Properties predicted by machine learning for real and hypothetical materials (not calculations):

formula	symmetry	case	functional	result
monoclinic Sr3Y3ZrB3O14	P21/c	-	ML-DFT (r2SCAN)	hole mass 7.6 m_e
monoclinic Cs4MgBi2	P21/c	-	ML-DFT (r2SCAN)	hole mass 3.09 m_e
tetragonal C15H16S2	P4/nmm	-	ML-r2SCAN+rVV10	hole mass 5.2 m_e
orthorhombic Ga3AsO3	C2221	carriers: holes	ML-HSE06 with spin-orbit coupling where it matters, averaged at 300 K, over all directions	mean hole mass in HSE06 0.90 mₑ
monoclinic Li4SrCrO6	C2	-	ML-r2SCAN+U	hole mass 3.3 m_e
triclinic Ba3SrAlHO6	P-1	-	ML-DFT (r2SCAN)	hole mass 5.2 m_e
triclinic Ni2ScNbO6	P-1	-	ML-r2SCAN+U	hole mass 5.1 m_e
monoclinic NaSbH2Cl8	C2/m	-	ML-r2SCAN+rVV10	hole mass 3.21 m_e
triclinic C6H5O2N	P-1	-	ML-r2SCAN+rVV10	hole mass 5.5 m_e
Ba3Ta2O8	R-3m	-	ML-DFT (r2SCAN)	hole mass 3.9 m_e
Li2CuVO4	Pna21	-	ML-DFT (r2SCAN)	hole mass 10.7 m_e
triclinic K2SrSnO4	P-1	-	ML-DFT (r2SCAN)	hole mass 7.5 m_e
tetragonal Cs2US4	I4/mmm	-	ML-r2SCAN+rVV10	hole mass 1.08 m_e
tetragonal Ag2CuAsS4	I-4	-	ML-DFT (r2SCAN)	hole mass 0.93 m_e
ScNb3Si3Bi2O18	P312	-	ML-DFT (r2SCAN)	hole mass 1.16 m_e
GeSb2O7	C2/c	-	ML-r2SCAN+rVV10	hole mass 3.9 m_e
trigonal Cs2Sn(SbO4)2	P-3	-	ML-DFT (r2SCAN)	hole mass 14.4 m_e
orthorhombic LiTaMoO6	Imma	-	ML-DFT (r2SCAN)	hole mass 2.21 m_e
C11H13N5O4	P21	-	ML-r2SCAN+rVV10	hole mass 9.5 m_e
cubic NaCaP2	Pa-3	-	ML-DFT (r2SCAN)	hole mass 2.18 m_e
Cs2PbNiF6	P-31m	-	ML-DFT (r2SCAN)	hole mass 2.12 m_e
monoclinic LuNpO5	C2/c	-	ML-DFT (r2SCAN)	hole mass 2.12 m_e
CaBiAlO5	C2/c	-	ML-DFT (r2SCAN)	hole mass 2.90 m_e
orthorhombic SrMoON2	Pca21	-	ML-DFT (r2SCAN)	hole mass 1.39 m_e
orthorhombic Cs8Sr2Ca9TiO29	P212121	-	ML-DFT (r2SCAN)	hole mass 9.7 m_e
monoclinic KFeGe2P2S10	Cm	-	ML-r2SCAN+rVV10	hole mass 5.2 m_e
triclinic Sr21Mg7SiGe15	P-1	-	ML-DFT (r2SCAN)	hole mass 1.45 m_e
hexagonal Ba8Sr4Al4Ga2O21	P63/mmc	-	ML-DFT (r2SCAN)	hole mass 4.4 m_e
cubic K8Pu4BrCl7F16	F-43m	-	ML-r2SCAN+rVV10	hole mass 21.3 m_e
Pd3SnO8	Pm	-	ML-DFT (r2SCAN)	hole mass 3.9 m_e
trigonal RaFe2Si2O8	P-3	-	ML-DFT (r2SCAN)	hole mass 12.9 m_e
orthorhombic SiO(NO3)2	Fmmm	-	ML-r2SCAN+rVV10	hole mass 5.5 m_e